Task: estimate the ML model of a dielectric-dependent hybrid + spin-orbit coupling result for β-Al0.75In0.25GaO3/β-Al1.5In0.5O3 on β-Al0.75In0.25GaO3(001) (remark: this method failed a lab check).
Answer: electron barrier from the first layer into the second 0.36 eV

Q: What does an ML model of a dielectric-dependent hybrid + spin-orbit coupling give for the interface of β-In0.5Al1.5O3 with β-Ga1.75In0.25O3, strained to β-Ga2O3 (010) (remark: this method failed a lab check)?
A: The electron barrier from the first layer into the second is -1.05 eV.

Task: estimate the ML model of a dielectric-dependent hybrid + spin-orbit coupling result for β-Al1.5In0.25Ga0.25O3/β-Al0.75Ga1.25O3 on β-Al1.25Ga0.75O3(−201) (remark: this method failed a lab check).
Answer: electron barrier from the first layer into the second -0.36 eV

Q: What does an ML model of a dielectric-dependent hybrid + spin-orbit coupling give for the interface of β-Al1.25In0.25Ga0.5O3 with β-Ga0.5Al1.5O3, strained to β-Al0.75In0.25GaO3 (001) (remark: this method failed a lab check)?
A: The electron barrier from the first layer into the second is 0.60 eV.